| compound | symmetry | theory | estimated VBM–CBM gap [eV] |
|---|---|---|---|
| C$_{16}$H$_{17}$BrN$_2$Se$_3$ | No. 2 | ML-HSE06 hybrid DFT | 2.83 |
| Li1 Na1 Te2 | No. 5 | ML-HSE06 hybrid DFT | 1.02 |
| Sr2SeCl2 | P-3m1 | ML-G0W0 with spin-orbit coupling | 5.59 |
| Bi1 F15 Zr3 | No. 2 | ML-GW (G0W0 from r²SCAN) | 8.97 |